Machine-learning estimates, not calculations

## 4H-SiC (space group P63mc), barium in place of one carbon atom paired with nickel in place of one carbon atom
surrogate HSE06 results
binding energy (positive if they attract) (Ba_C(+1) + Ni_C(+1) → Ba_C–Ni_C(+2)): 1.61 eV

## alpha-GaN, complex of As substituting for Ga and a Br_N substitution
ML-predicted HSE06 results
neutral binding energy: 1.04 eV

## hafnon, HfSiO4, Al_Si-Ba_Hf complex
surrogate HSE06 results
binding energy when E_F lies at the conduction band's bottom: -0.75 eV

## alpha-quartz GeO2 (space group P3121), chromium interstitial beside a germanium vacancy
ML-estimated HSE06 results
binding energy (positive if they attract) (Fermi level at the host's own trapped hole's level): 2.27 eV

## zinc-blende SiGe (space group F-43m), O at an interstitial site paired with Fe at an interstitial site at nearest-neighbour distance, an ordered alloy
ML-HSE06 results
binding energy in the neutral charge state: 0.39 eV

## zinc-blende GaAs, Mg_Ga substitution beside copper in place of one gallium atom
estimated HSE06 results
binding energy in the neutral charge state: 0.16 eV

## baddeleyite-type HfO2, Se at a site normally held by O and the V_O defect on neighbouring sites
surrogate HSE06 results
fixed-charge binding energy (q = +1): 0.9 eV

## rhombohedral LaAlO3 (space group R-3c), Cu_Al substitutional defect directly beside Li at a site normally held by La
ML-estimated HSE06 results
binding energy in the neutral charge state: 0.91 eV

## wurtzite AlN, complex of substitutional antimony on the aluminum sublattice and zirconium substituting for aluminum
ML-estimated HSE06 results
pair binding energy (Sb_Al(+2) + Zr_Al(+1) → Sb_Al–Zr_Al(+3)): -1.01 eV

## diamond cubic Si, extra, interstitial F atom paired with a H interstitial
ML-predicted HSE06 results
neutral-state association energy: 2.07 eV

## α-quartz SiO2 (space group P3221), interstitial N atom and P substituting for Si side by side
surrogate HSE06 results
neutral complex dissociation energy: 4.55 eV

## HfZrO4 (space group Pc), Ca_Zr-W_Hf pair, an ordered alloy
ML-HSE06 results
reaction energy gain for Ca_Zr(-2) + W_Hf(-1) → Ca_Zr–W_Hf(-3): -0.16 eV

## cubic In2O3, La on In's site next to Sn on In's site
ML-HSE06 results
charge-neutral pair binding energy: 0.07 eV

## zircon, ZrSiO4, substitutional fluorine on the oxygen sublattice paired with a W_Zr substitution
ML-predicted HSE06 results
stabilization energy of the pair in F_O(+1) + W_Zr(0) → F_O–W_Zr(+1): 0.21 eV

## monoclinic ZrO2 (space group P21/c), S_O substitutional defect and N on the O sublattice side by side
ML-HSE06 results
pair binding energy for a Fermi level at mid-gap: 0.47 eV

## diamond-cubic Ge, Ga occupying one Ge site and Te substituting for Ge side by side
ML-HSE06 results
binding energy (positive if they attract) (Ga_Ge(-1) + Te_Ge(+2) → Ga_Ge–Te_Ge(+1)): 0.83 eV

## cuprite Cu2O, Li on Cu's site next to interstitial F
ML-predicted HSE06 results
binding energy in the neutral charge state: 0.6 eV

## zinc-blende InP (space group F-43m), complex of F on the P site and a Mn atom at an interstitial site
ML-estimated HSE06 results
neutral complex dissociation energy: 0.95 eV

## wurtzite ZnO, nearest-neighbour pair of substitutional Al on the Zn site and the Be interstitial
surrogate HSE06 results
binding energy for all-neutral constituents: -0.94 eV

## θ-Al2O3 (space group C2/m), Mg on Al's site next to interstitial Mn
ML-estimated HSE06 results
binding energy (positive if they attract) (Mg_Al(-1) + Mn_i(+3) → Mg_Al–Mn_i(+2)): 2.11 eV

## rutile SnO2 (space group P42/mnm), Ca on Sn's site next to Sb on Sn's site
estimated HSE06 results
binding energy (positive if they attract) (Ca_Sn(-1) + Sb_Sn(+1) → Ca_Sn–Sb_Sn(0)): 0.73 eV

## α-BeO, P-on-Be substitution as a nearest neighbour of C occupying one Be site
ML-predicted HSE06 results
binding energy of the pair in charge state -5: 1.23 eV

## rutile TiO2, Mg_Ti-Mn_Ti complex
surrogate HSE06 results
binding energy (positive if they attract) (Fermi level at mid-gap): 0.08 eV

## zinc-blende ZnS, La_Zn-Be_i pair
ML-estimated HSE06 results
defect-pair binding energy for La_Zn(+1) + Be_i(+2) → La_Zn–Be_i(+3): -0.74 eV